## MgN4NaScW in Pc
ML-r2SCAN results
remark: without LO-TO splitting
highest-frequency Γ mode without LO–TO splitting: 908 1/cm

## Mn2In2O7 in Fd-3m
ML-r2SCAN+U results
remark: without LO-TO splitting
highest-frequency Γ mode without LO–TO splitting: 752 1/cm

## BiIn2S4 in P4/nnc
ML-HSEsol results
remark: without LO-TO splitting
highest-frequency Γ mode without LO–TO splitting: 359 1/cm

## AsFe in Pnma
ML-r2SCAN results
remark: without LO-TO splitting
highest-frequency Γ mode without LO–TO splitting: 309 1/cm

## BaCaGe2Se6 in Pnma
ML-r2SCAN results
remark: without LO-TO splitting
highest-frequency Γ mode without LO–TO splitting: 321 1/cm

## F3Fe in P312
ML-r2SCAN+U+rVV10 results
remark: without LO-TO splitting
highest-frequency Γ mode without LO–TO splitting: 613 1/cm

## Au7Si in R-3c
ML-r2SCAN results
remark: without LO-TO splitting
highest-frequency Γ mode without LO–TO splitting: 261 1/cm

## Cu2In2Se3S in C2
ML-r2SCAN results
remark: without LO-TO splitting
highest-frequency Γ mode without LO–TO splitting: 294 1/cm

## F5ISn2Sr in Cmcm
ML-r2SCAN+U results
remark: without LO-TO splitting
highest-frequency Γ mode without LO–TO splitting: 437 1/cm

## CsLi4NbO5 in P-1
ML-r2SCAN0 results
remark: without LO-TO splitting
highest-frequency Γ mode without LO–TO splitting: 830 1/cm

## GaLa3O6 in Cmc21
ML-r2SCANh results
remark: without LO-TO splitting
highest-frequency Γ mode without LO–TO splitting: 639 1/cm

## TiCo3 in Pm-3m
ML-r2SCAN results
remark: without LO-TO splitting
highest-frequency Γ mode without LO–TO splitting: 284 1/cm